YCuSeS (P3m1), Cl on S's site by ML-r2SCAN+rVV10 with HSE06 band edges (remark: further charges may be stable) → transition level above valence band (0/-1) 2.19 eV
PtSi3P2 (No. 1), S_P by ML-HSE (remark: further charges may be stable) → transition level above valence band (0/-1) 1.13 eV